Estimates, from a fitted model

Columns: ML-estimated bulk modulus [GPa]; ML-estimated formation energy [eV/atom]; ML-estimated point of fusion [kelvins]; ML-estimated Debye temperature [K]; ML-estimated highest Raman-active frequency [THz]
CuTaS₂: 108, -0.94, 1477, 274, 12.5
Li6BeTe4: 28.8, -1.01, 1211, 250, 14.1
Mg3Al6Co20: 142, -0.22, 1502, 435, 11.2
CoAs₆S₇O₁₃: 20.7, -1.03, 578, 246, 26.0
ScAl2.4Ga0.6 (Pm-3m): 88, -0.52, 1568, 511, 10.0
Co₂Mg₃O₆: 187, -2.29, 2084, 615, 19.1
Ca₃P₂: 48.4, -1.28, 1817, 364, 8.91
Pd₃Cr: 167, -0.11, 1633, 310, 6.66
Ni₉VN₄: 216, -0.11, 1326, 418, 18.7
Na5Ho2Te6: 25.5, -1.28, 1247, 178, 5.32
FeGdPS: 85, -1.41, 1750, 339, 11.7
RhBr: 43.6, -0.28, 954, 186, 7.40
Ni2Pd12P7: 163, -0.53, 1215, 234, 11.2
Mn₀.₀₂Sn₀.₉₈Se₂: 32.8, -0.42, 914, 179, 7.48
SnPdCa: 73, -0.83, 1396, 239, 5.99
Yb2NbVO8: 154, -3.28, 2121, 433, 26.5